Machine-learning estimates, not calculations

AlB2-type YSi2(11-20) on top of LiPd(10-10) by surrogate r2SCAN+rVV10 => work of separation 2.74 J/m²
Pbcn Mo2C(010) on F-43m LiZnN(110) by surrogate r2SCAN+rVV10 (remark: this method failed a lab check: work of separation) => work of separation 2.89 J/m²
Ca(001) on Mo-ended Mo2B(001) (CuAl2 structure) by surrogate r2SCAN+rVV10 (remark: this method has passed no lab check, and failed one on pairs that react) => work of separation 2.29 J/m²
R-3c InF3(10-14) on R-3 TiNb3O6(10-11) by surrogate r2SCAN+rVV10 => work of separation 1.79 J/m²